- P63/mmc Hf(0001) on R-3m RbLuSe2(0001): ML-r²SCAN+rVV10 with HSE06 band edges (remark: this method failed a lab check) hole barrier -0.1 eV
- SrAl5 (space group P6/mmm, No. 191), neutral Al vacancy, μ_Al at the Al-rich limit: ML-DFT (r2SCAN) change of net moment 0.0 μB
- Ba3Zr2O7 (space group I4/mmm), (101) surface, from the bulk band edges: ML-hybrid DFT (HSE06) electron affinity 0.3 eV
- CaSrSi (space group Pnma, No. 62): ML-DFT (r2SCAN) gap slope with pressure -41 meV/GPa
- LaMgRu2In2 (space group P4mm, No. 99): ML-DFT (r2SCAN) resistivity times mean free path along best axis 19 ×10⁻¹⁶ Ω m²
- MgGe (space group Cmcm): ML-DFT-PBEsol net magnetic moment 0.00 μB/atom
- CaYZn2 (space group P4/mmm): ML-DFT (r2SCAN) interband ε2 (2 eV) 13
- Zr2ZnC (space group Cmcm, No. 63): ML-DFT (r2SCAN) Poisson ratio 0.29